Estimates, from a fitted model

ML-estimated Hill shear modulus [GPa]
Eu3Tl2Sb2O9 is 30.3
Hf2N2O is 96
AlMo6PdC4 (P63/mmc) is 102
magnesium iron oxide (Mg0.14Fe0.86O) is 57
CaAg2MgV2O8 is 37.7
vanadium niobium chromium oxide (VNbCr2O8) is 77
NaGaSi3O8 is 32.1
indium germanide (In4Ge5) is 25.3